These calculated values have been blurred a little, so none is exact.

As for CaF2(111) on InVO4(010), the conduction offset (film less substrate) with approximate r2SCAN+rVV10 with HSE06 band edges comes out at 4.0 eV.
In approximate DFT (r2SCAN), the lowest energy found relative to the nearest pair (charge 0, 4.01 Å apart) associated with C on Ge's site next to Si on Ge's site in diamond-cubic Ge (Fd-3m) is about 0.1 eV.
Here the energy relative to the main interface site (as an interstitial, in the interface) for the Si0.5Ge0.5/Si(111) interface containing H interstitials (1.95×10¹⁴ per cm²) (remark: the alloy is an ordered stand-in) is given by approximate DFT (r2SCAN) as about 0.00 eV.
Question: For 1L MoSi2N4 on an Os(10-10) electrode, what is the unrelaxed work of separation in approximate r2SCAN+rVV10? Answer: 0.50 J/m².
With approximate hybrid DFT (HSE06), the binding energy (positive if they attract) (N_O(-1) + Si_La(-1) → N_O–Si_La(-2)) for N on O's site next to Si on La's site in hexagonal La2O3 (P-3m1) is about 0.14 eV.
For SnNb2O6(100) on InGaO3(0001), we find the approximate r2SCAN+rVV10 work of separation to be 0.62 J/m².
As for vacancy-assisted diffusion of substitutional germanium on gold sites in fcc Au, the vacancy formation energy with approximate DFT (r2SCAN) comes out at 0.2 eV.
The approximate hybrid DFT (HSE06) prediction for the metastable transition level above valence band (-2/-3) of a gallium substitutional on zirconium neighboring a tantalum substitutional on zirconium (Ga_{Zr}–Ta_{Zr}) in monoclinic ZrO2 (P21/c, No. 14) (remark: some electrons of Ga_Zr–Ta_Zr(-3) may be the host's own) is about 5.2 eV.
